Surrogate-model predictions

Formula & Method & Remark & Work of separation [J m⁻²] \\
\hline
Ta2GaC(0001) [P63/mmc] on Na2PtO2(011) [Immm] & ML-predicted r2SCAN+rVV10 & this method failed a lab check: work of separation & 0.8 \\
YRh2(100) [Fd-3m] on Sb2Te(0001) [P-3m1] & ML-predicted r2SCAN+rVV10 & - & 2.5 \\
Sb(0001) bonded to KCl(110) & ML-predicted r2SCAN+rVV10 & this method failed a lab check: a work of adhesion's change between two substrates & 0.2 \\
Sn(100) [I41/amd] on TiGe2(111) [Fddd] & ML-predicted r2SCAN+rVV10 & - & 1.1 \\